cubic Co4Cu3O12 (#204), (321) surface plane by ML-r²SCAN -> surface energy per unit area 1.37 J/m²
orthorhombic ScCuBaTe2Se (#63), magnesium at the copper position, at the allowed chemical potentials that minimize its formation energy by ML-r2SCAN+rVV10 with HSE06 band edges (remark: further charges may be stable) -> formation energy with the Fermi level at midgap 0.64 eV
CdZnTe2(110) contacted by LuSi by ML-r2SCAN with HSE06 band edges (remark: this method failed a lab check) -> barrier height Φ_Bn 0.37 eV
F-43m InSb(100) on Fd-3m La2Zr2O7(110) by ML-r2SCAN+rVV10 (remark: this method failed a lab check) -> work of separation (WoS) 0.48 J/m²
cubic SnYNi2 (#225), (111) surface plane by ML-RPBE -> RPBE adsorption energy of H -0.64 eV
In0.3125Ga0.6875As0.9375P0.0625–In0.1875Al0.25Ga0.5625P heterointerface on GaAs0.8125Sb0.1875(001) by ML-HSE06 + spin-orbit coupling (remark: this method failed a lab check) -> electron barrier from In0.3125Ga0.6875As0.9375P0.0625 into In0.1875Al0.25Ga0.5625P 0.40 eV
hexagonal InAcO3 (#185), (21-30) surface plane, from the bulk band edges by ML-HSE -> ionisation energy 5.95 eV
trigonal Hg3RbI2F7 (#144) by ML-r2SCAN+rVV10 -> conduction-band effective mass 0.80 m_0
La(001) on CaMoO4(001) (scheelite structure) by ML-r2SCAN+rVV10 (remark: this method failed a lab check) -> interfacial cleavage energy 2.02 J/m²
amorphous Si46Zr19Ga35 by ML-r²SCAN (remark: a learned potential made the glass) -> dens. 5.24 g/cm³
monoclinic C13H16BNO2 (#15) by ML-r2SCAN+rVV10 -> K_0 11.8 GPa
Ca2InIrO6 (P21/c) by ML-HSE -> estimated bandgap 1.41 eV